Machine-learning estimates, not calculations

{"formula": "LiTaO3", "case": "interstitial Co atoms with charge +3, rhombohedral", "xc": "surrogate r2SCAN", "hopping barrier for long-range diffusion [eV]": 2.48}
{"formula": "ZnTe", "sg": "F-43m", "case": "C substituting Te and migrating via a Te vacancy with charge -2, zinc-blende", "xc": "estimated HSE06", "migration enthalpy [eV]": 2.22}
{"formula": "GaSb", "case": "W on the Ga site paired with a Ga vacancy [+2], zinc-blende", "xc": "surrogate r2SCAN", "kinetic barrier to long-range diffusion [eV]": 1.95}
{"formula": "rutile SnO2", "case": "+3 state of Pd_int", "xc": "surrogate HSE06", "migration barrier [eV]": 0.86}